Read every value below as a machine-learned estimate of what the stated method would give, not as a calculation or measurement. Some random noise has been added.

This section concerns the Au-O pair (Au$_{\mathrm{Ca}}$–O$_{\mathrm{F}}$) in fluorite CaF$_{2}$, whose binding energy (positive if they attract) (between neutral defects) in surrogate HSE06 is 2.2 eV.
Surrogate HSE06 puts the pair binding energy for neutral pair from neutral constituents (positive means attraction) for a W interstitial neighboring P replacing C (W_i–P_C) in 4H-SiC at 1.2 eV.
Turning to the Sb–Mo complex (Sb_{Ga}–Mo_{Ga}) in zinc blende GaAs, the surrogate HSE06 association energy for neutral pair from neutral constituents (> 0 is attractive) amounts to 0.7 eV.
Going by surrogate HSE06, the E_b (neutral pair from neutral constituents, energy cost of separating the pair) for Cl on O's site next to La on Si's site in Si2N2O (Cmc21) should be 6.1 eV.
